Estimated by a model fitted to DFT

wurtzite ZnO, As on Zn's site next to Hf on Zn's site by ML-estimated HSE06 => binding energy with the Fermi level at mid-gap -0.87 eV
monoclinic ZrO2 in P21/c, first-neighbour pair formed by the V_Zr defect and Ca occupying one Zr site by ML-HSE06 => binding energy (positive if they attract) (Ca_Zr(-2) + v_Zr(-4) → Ca_Zr–v_Zr(-6)) -1.05 eV
cubic Sc2O3 in Ia-3, F_O substitution paired with a Re atom occupying a Sc site by surrogate HSE06 (remark: shallow levels aren't counted) => +3/+2 ionization level above the VBM 2.78 eV
zinc-blende AlAs, nearest-neighbour configuration of substitutional F on the As site and Mg on the Al sublattice by ML-estimated HSE06 => pair binding energy at total charge -1 1.04 eV
baddeleyite-type HfO2, Sr on the Hf sublattice and Be at an interstitial site on neighbouring sites by surrogate HSE06 => binding energy for E_F pinned at mid-gap 1.34 eV
HfZrO4 in Pc, B-on-Hf substitution and the As-on-Hf substitution side by side, an ordered alloy by surrogate HSE06 (remark: shallow levels aren't counted) => ε(-4/-5) referenced to the valence band edge 5.55 eV
Si2N2O in Cmc21, substitutional Mn on the Si sublattice next to interstitial Cr by ML-predicted HSE06 (remark: shallow levels aren't counted) => ε(+2/+1) referenced to the valence band edge 0.3 eV
zinc-blende GaSb in F-43m, F_Sb-Ge_Ga pair by ML-predicted HSE06 (remark: shallow levels aren't counted) => energy of the +1/-1 transition above the valence band top 0.42 eV